## Ge$_{2}$Ni$_{3}$Pt [No. 99]
ML-r2SCAN results
plasma frequency: 3.80 eV

## Y4PtZn3 [P4/mmm]
ML-r2SCAN results
plasma frequency: 3.90 eV

## WRu9Al2 [P4/mmm]
ML-r2SCAN results
plasma frequency: 4.38 eV

## BaCuP$_{3}$ [No. 63]
ML-r2SCAN results
plasma frequency: 3.61 eV

## Ba$_{3}$Er$_{2}$Ru [No. 123]
ML-r2SCAN results
plasma frequency: 2.30 eV

## Hf$_{3}$Ti$_{9}$W$_{4}$Zn$_{4}$ [No. 131]
ML-r2SCAN results
plasma frequency: 2.18 eV

## MnTa$_{8}$ [No. 139]
ML-r2SCAN results
plasma frequency: 5.41 eV

## IrSi$_{2}$Zr$_{2}$ [No. 12]
ML-r2SCAN results
plasma frequency: 2.79 eV

## Cs2HgAsI6 [Fm-3m]
ML-r2SCAN+rVV10, from the Fermi surface results
⟨ħω_p⟩: 2.70 eV

## Ag$_{8}$Al$_{3}$Ga$_{2}$ [No. 12]
ML-r2SCAN results
plasma frequency: 5.91 eV

## La3MgGa3Fe8Pd5 [C2]
ML-r2SCAN results
plasma frequency: 2.46 eV

## Ga$_{3}$Sr [No. 194]
ML-r2SCAN results
plasma frequency: 4.72 eV

## AuCuTi$_{4}$ [No. 123]
ML-r2SCAN results
plasma frequency: 3.32 eV

## Ru$_{3}$Ta$_{2}$V [No. 51]
ML-r2SCAN results
plasma frequency: 3.48 eV

## Au$_{5}$CuHfSc$_{5}$ [No. 12]
ML-r2SCAN results
plasma frequency: 3.32 eV

## Ni$_{4}$Pd$_{3}$V$_{6}$Zn$_{5}$ [No. 71]
ML-r2SCAN results
plasma frequency: 2.29 eV

## Au$_{3}$HfSc [No. 12]
ML-r2SCAN results
plasma frequency: 3.02 eV

## Pt$_{4}$Sc$_{3}$Y [No. 123]
ML-r2SCAN results
plasma frequency: 6.57 eV

## Sc2BiTe [R3m]
ML-r2SCAN+rVV10 results
plasma frequency: 2.55 eV

## Ba$_{4}$Cu$_{3}$Pt [No. 25]
ML-r2SCAN results
plasma frequency: 2.99 eV

## In$_{5}$Ni$_{3}$Sr$_{2}$ [No. 147]
ML-r2SCAN results
plasma frequency: 3.29 eV

## VTe3IrPt2Se6 [P-6m2]
ML-r2SCAN+rVV10 results
plasma frequency: 1.62 eV

## Au$_{9}$LaNi$_{24}$Y$_{2}$ [No. 8]
ML-r2SCAN results
plasma frequency: 2.88 eV

## TiCoP [Pnma]
ML-r2SCAN results
plasma frequency: 1.04 eV

## KPd$_{5}$ [No. 191]
ML-r2SCAN results
plasma frequency: 4.41 eV

## Al$_{5}$Au$_{4}$Zn [No. 123]
ML-r2SCAN results
plasma frequency: 7.15 eV

## Al$_{4}$AuRu$_{3}$ [No. 47]
ML-r2SCAN results
plasma frequency: 4.85 eV

## FeGeTc$_{4}$ [No. 65]
ML-r2SCAN results
plasma frequency: 3.44 eV

## Co$_{2}$GaGd$_{6}$ [No. 71]
ML-r2SCAN results
plasma frequency: 1.69 eV

## AlAuCuSc [No. 216]
ML-r2SCAN results
plasma frequency: 5.20 eV

## Al$_{6}$Ni$_{4}$Pd$_{5}$PuY$_{4}$ [No. 12]
ML-r2SCAN results
plasma frequency: 2.41 eV

## Mg2Ni3AuSn4 [P-4m2]
ML-r2SCAN results
plasma frequency: 5.26 eV